# Machine-learning estimates for known or invented materials (not calculations)

At the ML-r²SCAN+D3 level, non-crystalline SiSbTeSe (atomic ratio Si:Sb:Te:Se = 12:29:47:12) (remark: a learned potential made the glass) shows an energy of formation of -0.02 eV per atom.

According to ML-DFT (r2SCAN), non-crystalline La–Si–O–N (29.6 at.% La, 9.9 at.% Si, 53.3 at.% O and 7.3 at.% N) (remark: a learned potential made the glass) has an energy of formation of -3.20 eV per atom.

At the ML-DFT (r2SCAN) level, amorphous Ga49La35Al16 oxynitride with 27% N (remark: a learned potential made the glass) shows an energy of formation of -2.38 eV per atom.

According to ML-DFT (r2SCAN), amorphous Si41Y35La24 oxide (remark: a learned potential made the glass) has an energy of formation of -3.46 eV per atom.